Estimates for ideal, clean interfaces

At the ML-predicted r2SCAN+rVV10 level, Im-3m Na(110) on Pnnm RuSb2(110) (remark: this method failed a lab check: work of separation) shows a W<sub>sep</sub> of 1.12 J/m2.
At the ML-predicted r2SCAN+rVV10 level, an Ir<sub>2</sub>Si(001) [Pnma]/RhSi(110) [P2<sub>1</sub>3] junction shows a W<sub>sep</sub> of 3.67 J/m2.
According to ML-predicted r2SCAN+rVV10, a PtGeSe(100) [Pca2<sub>1</sub>]/MgO(100) [Fm-3m] junction has a W<sub>sep</sub> of 0.58 J/m2.
According to ML-predicted r2SCAN+rVV10, P3121 Te(10-10) on P4/nmm PrOBr(001) has a W<sub>sep</sub> of 0.22 J/m2.
According to ML-predicted r2SCAN+rVV10, a Ni<sub>3</sub>Ge(111) [Pm-3m]/InAs(111)A [F-43m] junction (remark: this method failed a lab check: work of separation) has a W<sub>sep</sub> of 1.73 J/m2.
At the ML-predicted r2SCAN+rVV10 level, Ibam Ba2ZnAs2(010) on P-421m BaS3(100) shows a W<sub>sep</sub> of 0.92 J/m2.
According to ML-predicted r2SCAN+rVV10, a V<sub>2</sub>AlC(10-10) [P6<sub>3</sub>/mmc]/MoC(10-11) [P-6m2] junction has a W<sub>sep</sub> of 2.75 J/m2.
According to ML-predicted r2SCAN+rVV10, a Pd<sub>2</sub>Si(10-10) [P-62m]/Y<sub>2</sub>GeO<sub>5</sub>(10-1) [C2/c] junction (remark: this method failed a lab check: work of separation) has a W<sub>sep</sub> of 1.08 J/m2.
According to ML-predicted r2SCAN+rVV10, P-6m2 NbN(10-11) on P42/mnm TaO2(101) has a W<sub>sep</sub> of 3.05 J/m2.
According to ML-predicted r2SCAN+rVV10, Os(0001) on SiC(11−20) (4H structure) (remark: this method failed its lab check) has a W<sub>sep</sub> of 4.22 J/m2.
At the ML-predicted r2SCAN+rVV10 level, a Si<sub>2</sub>N<sub>2</sub>O(110) [Cmc2<sub>1</sub>]/MgNb<sub>2</sub>O<sub>6</sub>(110) [Pbcn] junction shows a W<sub>sep</sub> of 1.73 J/m2.
According to ML-predicted r2SCAN+rVV10, a Zr(0001) [P6<sub>3</sub>/mmc]/CuAu(110) [P4/mmm] junction has a W<sub>sep</sub> of 3.84 J/m2.